Crystal; Symmetry; Theory; Remark; Highest-frequency Γ mode without LO–TO splitting [cm⁻¹]
HfTe3; P21/m; ML-r2SCAN+rVV10; without LO-TO splitting; 187
Ag2 Ge1 Hg1 Se2 Te2; Fmmm, no. 69; ML-r2SCAN+rVV10; without LO-TO splitting; 253
Al1 Cr2 K1 S8; C2/m, no. 12; ML-r2SCAN meta-GGA; without LO-TO splitting; 512
Al1 In3 K4 Mg3 P10; P-421m, no. 113; ML-r2SCAN+rVV10; without LO-TO splitting; 451
Ca2(C2O4)(HPO3)2·4H2O; P-1; ML-r2SCAN meta-GGA; without LO-TO splitting; 3715
ZnInGaSiAs4; I-42m; ML-r2SCAN meta-GGA; without LO-TO splitting; 381
Cd2 Mg1 O14 Pd3 V2; C2/m, no. 12; ML-r2SCAN+U; without LO-TO splitting; 880
ordered Cd0.5Zn0.5Se; I-42d, no. 122; ML-r2SCAN meta-GGA; without LO-TO splitting; 216
Bi3 Nb1 O9 Ti1; P21, no. 4; ML-HSEsol; without LO-TO splitting; 894
Rb2LiNbO4; Cmc21; ML-r2SCAN meta-GGA; without LO-TO splitting; 857
Cd1 O4 Pt1 Zn1; Imma, no. 74; ML-r2SCAN meta-GGA; without LO-TO splitting; 630
Bi2 Ga1 K3; Ibam, no. 72; ML-r2SCAN+rVV10; without LO-TO splitting; 179
C10H12S4; P-1, no. 2; ML-r2SCAN+rVV10; without LO-TO splitting; 3119
F8 Fe1 Y2; P-1, no. 2; ML-r2SCAN+U+rVV10; without LO-TO splitting; 539
Al15 Lu5 Mg2 O32; Cm, no. 8; ML-r2SCAN meta-GGA; without LO-TO splitting; 876
Ga4 Ra1 Se7; Pc, no. 7; ML-r2SCAN+rVV10; without LO-TO splitting; 296